# Learned estimates of DFT results for possibly hypothetical materials (not simulated directly)

Q: What does ML-r²SCAN give for the (101̄0) surface of Al₉RuCa in P6₃/mmc?
A: The work function is 3.65 eV.

Task: estimate the ML-r²SCAN result for the (101) surface of Ir₆Mg₂P in Immm.
Answer: work function 4.75 eV

Task: estimate the ML-r²SCAN result for the (510) surface of Mn₄As in C2/m.
Answer: work function 4.18 eV

Task: estimate the ML-r²SCAN result for the (111) surface of Ti₂ZrS in P4₂/n.
Answer: work function 3.50 eV

Task: estimate the ML-r2SCAN+rVV10 result for the (001) surface of Zn₂Ba₃As₄ in C2/m.
Answer: work function 3.14 eV

Q: What does ML-r²SCAN give for the (10-12) surface of ReGe in P-6m2?
A: The work function is 4.64 eV.

Q: What does ML-r2SCAN+rVV10 give for the (001) surface of Zn₃As₂Te₂ in I4₁/amd?
A: The work function is 5.00 eV.

Task: estimate the ML-r²SCAN result for the (112̄0) surface of Ir₈ScY₃ in R3m.
Answer: work function 4.20 eV

Q: What does ML-r²SCAN give for the (112̄0) surface of GaRhCa₂ in R3m?
A: The work function is 3.09 eV.

Task: estimate the ML-r²SCAN result for the (111) surface of Ni3Pd2Pt in P4/mmm.
Answer: work function 4.74 eV

Task: estimate the ML-r2SCAN+rVV10 result for the (112) surface of CuPr₂Sb₄ in P4̄m2.
Answer: work function 4.27 eV

Q: What does ML-r²SCAN give for the (001) surface of Pd₂In₃La₂ in C2/m?
A: The work function is 3.75 eV.

Q: What does ML-r²SCAN give for the (100) surface of FeGa in P4/mmm?
A: The work function is 4.19 eV.

Q: What does ML-r²SCAN give for the (111) surface of Pd₂Zn₂Sc in P4/mbm?
A: The work function is 4.03 eV.

Q: What does ML-PBEsol give for the (110) surface of MnTi₁₅Si₁₆ in Cm?
A: The work function is 4.43 eV.

Q: What does ML-r²SCAN give for the (112̄6) surface of Fe₉Ru₂Er in R3̄m?
A: The work function is 3.99 eV.